Estimated by a model fitted to DFT

compound; functional; remark; work of separation W_sep [J/m2]
La(0001) (P6₃/mmc) on HgIn(011̄2) (R3̄m); ML-predicted r2SCAN+rVV10; -; 2.02
Co₂MnGa(110) (Fm3̄m) on BaSnO₃(110) (Pm3̄m); ML-predicted r2SCAN+rVV10; this method failed a lab check: work of separation; 2.3
P63/mmc Mo2GaC(0001) on P-3m1 SnSe2(0001); ML-predicted r2SCAN+rVV10; this method failed a lab check: work of separation; 3.48
P-421m BaS3(101) on P63/mmc YSF(0001); ML-predicted r2SCAN+rVV10; -; 0.81
LaTe(100) (Fm3̄m) on YPt₃(100) (Pm3̄m); ML-predicted r2SCAN+rVV10; -; 2.87
LaAlO₃(112̄0) (R3̄c) on GdAlO₃(100) (Pnma); ML-predicted r2SCAN+rVV10; -; 3.82
MgCO₃(101̄4) (R3̄c) on Cs₂PbCl₆(100) (Fm3̄m); ML-predicted r2SCAN+rVV10; -; 0.18
Ni₃Sn₄(001) (C2/m) on Al(111) (Fm3̄m); ML-predicted r2SCAN+rVV10; -; 1.92
PtIn₂(111) (Fm3̄m) on Li₂CeN₂(0001) (P3̄m1); ML-predicted r2SCAN+rVV10; this method failed a lab check: work of separation; 0.83
CoGa₃(001) (P4₂/mnm) on PbCl₂(100) (Pnma); ML-predicted r2SCAN+rVV10; this method failed a lab check: work of separation; 0.85
Be(0001) (P6₃/mmc) on Cu(110) (Fm3̄m); ML-predicted r2SCAN+rVV10; -; 3.24
ScSi(010) (Cmcm) on ScVO₄(110) (I4₁/amd); ML-predicted r2SCAN+rVV10; this method failed a lab check: work of separation; 1.42
Cu₃Au(111) (Pm3̄m) on YH₂(110) (Fm3̄m); ML-predicted r2SCAN+rVV10; -; 1.97
Ni(001)/tetragonal zirconia-type ZrO₂(001) interface; ML-predicted r2SCAN+rVV10; this method failed a lab check: a work of adhesion's change between two substrates; 1.71
CaAg(001) (Cmcm) on BiFeO₃(112̄0) (R3c); ML-predicted r2SCAN+rVV10; this method failed a lab check: work of separation; 2.28
NbB(111) (Cmcm) on CuAu(101) (P4/mmm); ML-predicted r2SCAN+rVV10; -; 3.18
Co₂MnSi(211) (Fm3̄m) on Pd₂Ge(112̄1) (P6̄2m); ML-predicted r2SCAN+rVV10; -; 3.25
NiSb₂(010) (Pnnm) on CaCO₃(101̄4) (R3̄c); ML-predicted r2SCAN+rVV10; this method failed a lab check: work of separation; 0.32
La(111)/NaTaO₃(120) interface; ML-predicted r2SCAN+rVV10; this method failed a lab check: a work of adhesion's change between two substrates; 1.71
CoAl(100) (Pm3̄m) on Ni₂Si(101) (Pnma); ML-predicted r2SCAN+rVV10; -; 5.03
YCu₅(112̄1) (P6/mmm) on BaAgSb(112̄0) (P6₃/mmc); ML-predicted r2SCAN+rVV10; this method failed a lab check: work of separation; 1.66
YGe₃(001) (Cmcm) on LaRh(010) (Cmcm); ML-predicted r2SCAN+rVV10; -; 1.79
Hf₅Al₃N(0001) (P6₃/mcm) on Bi₂Se₃(0001) (R3̄m); ML-predicted r2SCAN+rVV10; this method failed a lab check: work of separation; 2.06
PtSe₂(0001) (P3̄m1) on ZrB₂(0001) (P6/mmm); ML-predicted r2SCAN+rVV10; -; 2.59